| crystal | method | remark | form. energy [eV atom⁻¹] |
|---|---|---|---|
| amorphous Te65Ta29Y6 oxide | ML-DFT (r2SCAN) | a learned potential made the glass | -1.99 |
| melt-quenched amorphous SiO2-MgO-Al2O3 (31.2 mol% MgO and 4.2 mol% Al2O3, balance SiO2) | ML-DFT (r2SCAN) | a learned potential made the glass | -2.93 |
| melt-quenched amorphous Ge40Te35S25 | ML-r²SCAN+D3 | a learned potential made the glass | -0.07 |
| melt-quenched amorphous Te39As27Sb16Si11Se7 | ML-r²SCAN+D3 | a learned potential made the glass | 0.03 |